Machine-learning estimates.

ML-DFT-HSE06 gives Al3BiTe3Se3 in Cc a predicted bandgap energy of 2.09 eV.

ML-DFT-r2SCAN gives Ag3Bi2CsRb2 in R-3m an average linear thermal expansivity at T = 300 K of 26.7 ppm/K.

ML-DFT-r2SCAN predicts that an isolated Ru impurity in bcc molybdenum has an enthalpy of solution from the pure element of 0.60 eV.

ML-r²SCAN+rVV10 gives an isolated Al impurity in carbon in P6_3/mmc an enthalpy of solution from the pure element of 6.03 eV.

ML-DFT-r2SCAN gives an isolated Ag impurity in hafnium in P6_3/mmc an enthalpy of solution from the pure element of 0.45 eV.

ML-DFT-r2SCAN gives Mg7Al16Zn in P-1 an electrical resistivity at 300 K of 9.7 μΩ-cm.

ML-r²SCAN+rVV10 predicts that the L12 NbIr3(111)/TiO2(100) (P4_2/mnm) interface, coincidence cell 2 (remark: this method failed a lab check) has a work of separation of 1.74 J/m^2.

ML-DFT-r2SCAN predicts that Ag2MgS4Sn in I-4 has an average linear thermal expansivity at T = 300 K of 5.3 ppm/K.

ML-DFT-HSE06 gives a (011) slab of calcium metaphosphate in P2_12_12_1 (from the bulk band edges) an E_vac − E_VBM of 9.24 eV.

ML-RPBE gives the (100) surface of V3ScO4 in Pm-3m a RPBE ΔE_ads(*O) of -1.40 eV.

ML-DFT-r2SCAN gives Ca2GaNS2 in P3m1 (temperature: 300) a r2SCAN-BTE orientationally averaged lattice thermal conductivity at 300 K in the isotopically pure limit of 7.3 W/m·K.

ML-r²SCAN+rVV10 gives the rutile RuO2(100)/hexagonal AlN(10-10) interface (remark: this method failed a lab check) a work of separation of 2.28 J/m^2.

ML-r²SCAN+U predicts that As4F8O5Tl in R3 has an effective mass of electrons of 3.3 m_e.

ML-DFT-HSE06 gives Mn2CrGeSe6 in R3 a predicted bandgap energy of 0.00 eV.

ML-r²SCAN with HSE06 band edges predicts that the palladium vacancy (V_Pd) in Ca3PdSb2 in Pnma (remark: further charges may be stable) has a (0/-1) CTL above the VBM of 0.06 eV.

ML-HSE06 with spin–orbit coupling gives the GaSb/InxGa1−xAs (x = 0.5625) interface on a (110) GaSb substrate (remark: this method failed a lab check) a valence-band edge of GaSb above that of In0.5625Ga0.4375As of 0.47 eV.